amorphous S69Ta31 oxynitride with 18% N by ML-r²SCAN (remark: a learned potential made the glass) → estimated gap with tail states 2.54 eV
amorphous silicon lanthanum titanium oxynitride (Si0.72La0.25Ti0.03O1.017N0.572) by ML-r²SCAN (remark: a learned potential made the glass) → estimated gap with tail states 2.73 eV
a-As0.52Se0.24Te0.17Si0.07 by ML-r²SCAN+D3 (remark: a learned potential made the glass) → estimated gap without tail states 1.38 eV
a-Te0.53Ge0.36As0.11 by ML-r²SCAN+D3 (remark: a learned potential made the glass) → estimated gap without tail states 0.95 eV
a-Se0.64As0.24Ga0.12 by ML-r²SCAN+D3 (remark: a learned potential made the glass) → estimated gap without tail states 1.55 eV
a-Se0.83Si0.1Ge0.07 by ML-HSE06 (remark: a learned potential made the glass) → estimated gap without tail states 2.42 eV
a-Si0.64La0.27Sr0.09Ox by ML-r²SCAN (remark: a learned potential made the glass) → estimated gap with tail states 4.53 eV
amorphous phosphorus silicon oxynitride (P0.76Si0.24O1.503N0.585) by ML-r²SCAN (remark: a learned potential made the glass) → estimated gap with tail states 3.76 eV
a-Te0.55La0.34Y0.11Ox by ML-HSE06 (remark: a learned potential made the glass) → estimated gap with tail states 3.94 eV
amorphous Ge67Fe28Y5 oxide by ML-r²SCAN (remark: a learned potential made the glass) → estimated gap with tail states 3.23 eV
a-Ga0.59Ge0.31Si0.1 by ML-r²SCAN+D3 (remark: a learned potential made the glass) → estimated gap without tail states 1.59 eV
a-Si0.41As0.39Sb0.2 by ML-r²SCAN+D3 (remark: a learned potential made the glass) → estimated gap without tail states 1.36 eV
amorphous Ti59Sc21Si20 oxide by ML-HSE06 (remark: a learned potential made the glass) → estimated gap with tail states 4.18 eV
a-TiSiOx (Ti:Si = 57:43) by ML-HSE06 (remark: a learned potential made the glass) → estimated gap with tail states 4.31 eV
a-Al0.43Si0.39La0.18Ox by ML-HSE06 (remark: a learned potential made the glass) → estimated gap with tail states 5.59 eV
a-La0.49Si0.47Ti0.04Ox by ML-HSE06 (remark: a learned potential made the glass) → estimated gap with tail states 5.39 eV